Nominal ML-estimated highest zone-centre phonon frequency of Sr$_{6}$Hf$_{2}$Ge$_{5}$: 210 cm-1